Estimated by a model fitted to DFT

At the estimated r2SCAN+rVV10 level, NbGe2 (0001) [P6222] deposited on Fe2O3 (0001) [R-3c] (remark: this method failed a lab check: work of separation) shows a work of separation of 2.13 J/m².
According to estimated r2SCAN+rVV10, W (100) [Im-3m] deposited on Cu2SnTe3 (101) [Imm2] has a work of separation of 2.96 J/m².
At the estimated r2SCAN+rVV10 level, P42/mnm CrO2(100) on Pnma LaYO3(100) (remark: this method failed a lab check: work of separation) shows a work of separation of 1.95 J/m².
According to estimated r2SCAN+rVV10, Fd-3m Si(100) on Fm-3m KH(110) has a work of separation of 1.52 J/m².
According to estimated r2SCAN+rVV10, Cu (100) [Fm-3m] deposited on AuSn4 (010) [Ccce] has a work of separation of 2 J/m².
According to estimated r2SCAN+rVV10, Cu (100) [Fm-3m] deposited on HfSe3 (001) [P21/m] (remark: this method failed a lab check: work of separation) has a work of separation of 1.36 J/m².
According to estimated r2SCAN+rVV10, La (100) [Fm-3m] deposited on K (110) [Im-3m] has a work of separation of 0.5 J/m².
At the estimated r2SCAN+rVV10 level, Ag (111) [Fm-3m] deposited on PtIn2 (110) [Fm-3m] shows a work of separation of 1.84 J/m².